{"compound": "InGaAs (In content 50%)/InGaAs (In content 81.25%) interface grown on In₀.₉₃₇₅Ga₀.₀₆₂₅P(001)", "method": "ML-HSE06 + spin-orbit coupling", "remark": "this method failed a lab check", "barrier height for holes going from In₀.₅Ga₀.₅As to In₀.₈₁₂₅Ga₀.₁₈₇₅As [eV]": -0.10}
{"compound": "Bi₃TaO₇", "space_group": "P1̄, no. 2", "system": "tin incorporated on the bismuth sublattice, in the growth that favours it most", "method": "ML-r²SCAN with HSE06 band edges", "remark": "further charges may be stable", "E_form (E_F at midgap) [eV]": 1.21}
{"compound": "MgHgSi2P4", "space_group": "I-4", "method": "ML-HSE06 with spin-orbit coupling where it matters, averaged at 300 K, over all directions", "HSE06 mean hole effective mass m_h* [m0]": 0.61}
{"compound": "In0.75Al0.25As/AlAs0.25Sb0.75 on InAs(110)", "method": "ML-HSE06 + spin-orbit coupling", "remark": "this method failed a lab check", "barrier height for electrons going from In₀.₇₅Al₀.₂₅As to AlAs₀.₂₅Sb₀.₇₅ [eV]": 1.08}
{"compound": "MnCoNiP", "space_group": "F4̄3m, no. 216", "method": "ML-r2SCAN", "bulk modulus B [GPa]": 196}
{"compound": "MnGe₂Se₄", "space_group": "Ama2, no. 40", "method": "ML-r2SCAN", "high-frequency dielectric constant ε_∞ (r2SCAN)": 8.8}
{"compound": "Ti₂Pd", "space_group": "Pnnm, no. 58", "system": "(1 1 0) slab", "method": "ML-r2SCAN", "work function [eV]": 3.77}
{"compound": "TaO(PO4)", "space_group": "C2/c", "method": "ML-DD-r²SCANH with spin-orbit coupling", "estimated band gap [eV]": 6.50}